Estimated by a model fitted to DFT

Within surrogate HSE06, Hf on Si's site next to In on Si's site in β-Si3N4 is found to have a binding energy when E_F lies at mid-gap of -0.08 eV. Diffusing Br interstitials [+1] in GaSb (zinc-blende) was studied in estimated r2SCAN, where its long-range migration barrier equals 1.05 eV.